{"compound": "tetragonal ditantalum silicide (101)/tetragonal silver gallium selenide (110) interface", "method": "ML-r2SCAN+rVV10 with HSE06 band edges", "remark": "this method failed a lab check", "electron barrier [eV]": 0.2}
{"compound": "Sr2CrO4", "space_group": "P21/c", "system": "(100) surface", "method": "ML-r2SCAN", "surface energy [J/m2]": 0.8}